Surrogate-model predictions

compound; theory; remark; work of separation [J/m²]
R3c BiFeO3(11-20) on Aem2 Bi2TeO5(100); ML-r2SCAN+rVV10; -; 0.75
film of cubic YB₁₂(100) on body-centered cubic K(100); ML-r2SCAN+rVV10; -; 1.28
Li(110)/C54-structured TiSi₂(010) interface; ML-r2SCAN+rVV10; this method has passed no lab check, and failed one on pairs that react; 1.84
film of rutile-type IrO₂(110) on B2 NdHg(111); ML-r2SCAN+rVV10; -; 4.3
Pmmn TaNi3(010) on R-3m KYS2(10-14); ML-r2SCAN+rVV10; this method failed a lab check: work of separation; 1.89
Pm-3m VTc(110) on Pm-3m RuAl(100); ML-r2SCAN+rVV10; -; 5.69
film of body-centered cubic Mo(100) on orthorhombic Te₂SO₇(010); ML-r2SCAN+rVV10; this method failed a lab check: work of separation; 1.1
film of orthorhombic Cu₂GeTe₃(010) on monoclinic Ta₆S(101̄); ML-r2SCAN+rVV10; -; 2.1
film of cubic AlP(110) on rhombohedral GeSb₂Te₄(0001); ML-r2SCAN+rVV10; -; 0.29
F-43m NbRuSb(100) on Pnnm FeAs2(101); ML-r2SCAN+rVV10; -; 2.71
film of B2 PrHg(110) on orthorhombic LiC(101); ML-r2SCAN+rVV10; this method failed a lab check: work of separation; 0.86
film of tetragonal HgCdTe₂(100) [zincblende (110)] on monoclinic Ag₂SiS₃(001); ML-r2SCAN+rVV10; -; 0.33
film of rhombohedral Y₂C(0001) on orthorhombic Cu₂SnTe₃(101); ML-r2SCAN+rVV10; -; 1.97
film of hexagonal Pt₂Ge(101̄1) on hexagonal VP(101̄0); ML-r2SCAN+rVV10; -; 2.54
film of hexagonal Y₅Ge₃(0001) on B32 LiGa(111); ML-r2SCAN+rVV10; -; 1.66
film of hexagonal AlB₂(0001) on hexagonal Hf₂S(0001); ML-r2SCAN+rVV10; -; 5.08
F-43m NiMnSb(111) on P63/mcm Y5Ge3(0001); ML-r2SCAN+rVV10; -; 2.44
film of body-centered cubic W(111) on rhombohedral NiCl₂(0001); ML-r2SCAN+rVV10; this method failed a lab check: work of separation; 0.54
film of rhombohedral Ba₂NF(101̄4) on rhombohedral NaInS₂(101̄4); ML-r2SCAN+rVV10; -; 1.02
Os(0001)/Ti-terminated Ti₂AlC(0001) interface; ML-r2SCAN+rVV10; this method has passed no lab check, and failed one on pairs that react; 5.77
film of tetragonal Zr₅Te₄(100) on fcc Cu(111); ML-r2SCAN+rVV10; -; 1.14
film of monoclinic Ba₂ZnO₃(001) on cubic ZnSe(100); ML-r2SCAN+rVV10; -; 0.98
film of hexagonal Co(0001) on cubic CsH(100); ML-r2SCAN+rVV10; this method failed a lab check: work of separation; 0.41
film of orthorhombic NbB(111) on body-centered cubic W(100); ML-r2SCAN+rVV10; -; 5.82